Machine-learning estimates, not calculations

According to ML-estimated HSE06, a single Ga atom replacing Si paired with Nb on the Si sublattice at nearest-neighbour distance in alpha-quartz SiO2 (P3221) (remark: shallow levels aren't counted) has a 0/-1 level, VBM-referenced of 5.66 eV.
At the surrogate HSE06 level, the nearest-neighbour configuration of a single Mg atom replacing Ga and one Cu atom in place of a host Ga atom in zinc-blende GaAs (remark: shallow levels aren't counted) shows a thermodynamic charge transition level (0/-1) from the valence band of 0.09 eV.
According to ML-HSE06, Ca on Al's site next to interstitial O in α-Al2O3 (R-3c) (remark: shallow levels aren't counted) has a position of the 0/-1 level above the VBM of 1.89 eV.
At the ML-estimated HSE06 level, Fe on Hf's site next to Mg on Hf's site in monoclinic HfO2 (P21/c) (remark: shallow levels aren't counted) shows a -3/-4 ionization level above the VBM of 3.9 eV.
According to estimated HSE06, a complex of the S-on-O substitution and Nb on the Zr sublattice at nearest-neighbour separation in monoclinic ZrO2 (remark: shallow levels aren't counted) has a location of ε(+1/0) above the valence band edge of 3.69 eV.
According to ML-HSE06, a complex of Ga on the C site and interstitial Na in 4H-SiC (remark: shallow levels aren't counted) has a transition level above valence band (+2/+1) of 0.21 eV.
According to estimated HSE06, a complex of a F atom at an interstitial site and a Hf atom at an interstitial site in Hf0.5Zr0.5O2 in hafnia's polar orthorhombic form, with Hf and Zr in alternate (001) planes (remark: shallow levels aren't counted) has a +2/+1 charge-state transition energy above the VBM of 3.97 eV.
According to surrogate HSE06, Te on S's site next to interstitial F in molybdenite (MoS2) (P63/mmc) (remark: shallow levels aren't counted) has a 0/-1 level, VBM-referenced of 0.14 eV.
At the ML-estimated HSE06 level, the Hf_In-S_O complex in bixbyite In2O3 (remark: shallow levels aren't counted) shows a location of ε(+5/+3) above the valence band edge of 0.54 eV.
At the surrogate HSE06 level, N on the O sublattice with Si occupying one O site as its nearest neighbour in β-Ga2O3 (remark: shallow levels aren't counted) shows a transition level above valence band (+3/+1) of 2.49 eV.
According to ML-predicted HSE06, Ca on Ga's site next to Si on In's site in InGaZnO4 (P2/m) (an ordered alloy) (remark: shallow levels aren't counted) has a ε(+1/0) − E_V of 0.47 eV.
According to surrogate HSE06, Ta substituting for B as a nearest neighbour of interstitial Mn in h-BN (P63/mmc) (remark: shallow levels aren't counted) has a transition level for +4/+3 relative to the VBM of 0.92 eV.